Values estimated by a neural network for known or invented materials (not calculations).

[ML-r2SCAN] RuCu5Cr4Mn2 [P-3m1]: spin polarisation of current = 17 %
[ML-r2SCAN+U+rVV10] KNiBr3 [P63/mmc]: isochoric specific heat at 298 K = 0.36 J/(g K)
[ML-r2SCAN] GaZn2Ru [P21/m]: resistivity times mean free path along worst axis = 30 ×10⁻¹⁶ Ω m²
[ML-r2SCAN] PdIn3Ni [C2/m]: cohesive energy = 3.5 eV/atom
[ML-r2SCAN] La8Ir24AuGa15 [Cmm2]: wavelength (dip in reflectance) = 498 nm
[ML-r2SCAN] Sn12TlPd4 [Im-3]: cohesive energy = 3.5 eV/atom
[ML-r2SCAN] SiAg12SnRu10 [Immm]: universal anisotropy index = 1.1
[ML-r2SCAN] CuBC4N4 [P-43m]: r2SCAN gap without the coupling = 3.4 eV
[ML-r2SCAN] PtCaSr3O6 [R-3c]: mean phonon frequency = 294 cm-1
[ML-r2SCAN] PaSr2Na3S6 [C2/m]: r2SCAN gap without the coupling = 2.4 eV
[ML-r2SCAN] Ta6C [R-3]: Poisson ratio = 0.33
[ML-r2SCAN+rVV10] Ir2H8BBr [P21/m]: hydrostatic bulk modulus = 23 GPa
[ML-r2SCAN] Lu2AgAl3 [R-3m]: resistivity times mean free path = 12 ×10⁻¹⁶ Ω m²
[ML-r2SCAN] GaAl(BSe3)2 [R-3]: refractive index = 2.8
[ML-r2SCAN shifted to the HSE06 gap] Tl4K2O7 [P-31m]: refractive index at 589 nm (across c) = 2.5
[ML-HSE06] NiSr2TeO6 [P21/c]: predicted least direct gap = 4.0 eV
[ML-r2SCAN with HSE06 band edges] La on ZnO(0001) (remark: this method failed a lab check): hole barrier = 2.8 eV
[ML-r2SCAN] SnAlTi4C2 [P-6m2]: hydrostatic bulk modulus = 149 GPa
[ML-r2SCAN + spin-orbit coupling] Ga4Sc4O11 [P1]: conduction spin splitting coefficient α = 0.068 eV Å
[ML-r2SCAN+U] Hf3Sr2O8 [P-1], evaluated at temperature T = 300 K: median free path (heat carriers) = 66 nm
[ML-r2SCAN] Lu12O17S [Cm]: net magnetic moment = 0.00 μB per atom
[ML-r2SCAN] Ga4GeS8 [P1]: density = 3.5 g/cm³
[ML-r2SCAN] Al2Mn [I4/mmm]: states at Fermi level with spin-orbit coupling = 0.44 per eV per atom
[ML-r2SCAN] Rh3PtSr2 [Fmmm]: lowest plasma frequency = 1.8 eV
[ML-r2SCAN] GaMgSc3 [R-3m]: reflectance (450 nm) = 50 %
[ML-r2SCAN] CuSr2P2O8 (011) surface [P-1]: predicted gap at face = 1.7 eV
[ML-r2SCAN] AuSnRbS6 [C2/m]: r2SCAN gap without the coupling = 1.5 eV
[ML-MS2] Pd2Ru5La [Immm]: states at Fermi level = 1.1 per eV per atom
[ML-r2SCAN shifted to the HSE06 gap] ZrCs2P2O6 [P-3m1]: refractive index at 589 nm (across c) = 1.9
[ML-r2SCAN+rVV10] Ti3BP5 [P-4]: net magnetic moment = 0.00 μB per atom
[ML-r2SCAN + spin-orbit coupling] Cu2AgF11 [Ibam]: r2SCAN gap with the coupling = 0.5 eV
[ML-r2SCAN] NiCu6Zn [P4/mmm]: elastic constant (C44) = 95 GPa